Properties predicted by machine learning for known or invented materials (not simulated directly):

ML-r2SCAN with HSE06 band edges run on Ba6SrZrB6O18 (space group R-3), Nb incorporated on the Zr sublattice (Nb_Zr) (remark: further charges may be stable) finished: acceptor ionization energy (1-/0) = 4.17 eV
ML-r2SCAN+rVV10 with HSE06 band edges run on 1L-SnSe/1T-TaSe2 (remark: this method failed a lab check) finished: n-type SBH = 1.45 eV
ML-r2SCAN run on La2GeAs (space group Cmcm), (131) surface finished: surface formation energy = 0.74 J m-2
ML-r2SCAN+rVV10 run on 1L-h-BN/Nb(100) finished: work per unit area to rigidly separate the interface = 1.08 J m-2